Machine-learning estimates, not calculations

| Compound | System | Method | Result |
|---|---|---|---|
| zinc-blende boron nitride | Pd_{i} diffusion, q=+2 | estimated HSE06 | migration barrier 1.78 eV |
| aluminium arsenide (AlAs) | indium-on-aluminum substitution adjacent to carbon in an interstitial position | surrogate HSE06 | Eb (positive means attraction) for neutral pair from neutral constituents 0.19 eV |